# Neural-network predictions for materials that may not exist (not first-principles results)

* Ba3Ga8 (space group Immm), neutral Ga vacancy, Ga-rich: ML-DFT (r2SCAN) formation energy 1.13 eV
* GaMoSi2 (space group Amm2, No. 38), (001) surface plane: an ML model of the study of adsorption in HSE06+D4 (starting from r2SCAN's structures) HSE06-D4 adsorption energy of CO -1.34 eV
* Al5O6(ScO3) (space group Cmc2_1, No. 36): ML-hybrid DFT (HSE06) predicted band gap Eg 6.30 eV
* ordered Nb0.875Ta0.125N (space group Fm-3m, No. 225): ML-DFT (r2SCAN) mean linear CTE at room temperature 7.7 ppm/K
* GaPaO4 (space group P2/c): ML-DFT (r2SCAN) predicted band gap Eg 3.18 eV
* TaAl2Ti (space group Cmmm, No. 65): ML-DFT (r2SCAN) predicted band gap Eg 0.00 eV
* ordered UGa0.5Al1.5 (space group R-3m, No. 166), (02-21) surface plane: ML-DFT (r2SCAN) γ_surf 1.39 J/m²
* W3TiB3 (space group Cmcm, No. 63): ML-revTPSS heat of formation -0.60 eV atom⁻¹
* a-AgTe3: ML-r2SCAN+rVV10 (remark: a learned potential made the glass) density ρ 6.70 g/cm3
* RbLiPdS2 (space group Cmc2_1, No. 36): ML-DFT (r2SCAN) r2SCAN high-frequency relative permittivity 5.59
* Ru4Au2Ge7 (space group C2/m): ML-DFT (r2SCAN) heat of formation -0.16 eV atom⁻¹
* V2Mn4Ga3 (space group P-3m1), (0001) surface: ML-DFT (r2SCAN) γ_surf 1.55 J/m²